Properties predicted by machine learning for known or invented materials (not calculations):

Task: estimate the ML-r2SCAN+rVV10 result for bilayer PbBi2S4 (remark: this method failed a lab check).
Answer: work of separation 0.280 J/m²

Task: estimate the ML-r2SCAN+rVV10 result for the MnAsS4 homobilayer (remark: this method failed a lab check).
Answer: work of separation 0.296 J/m²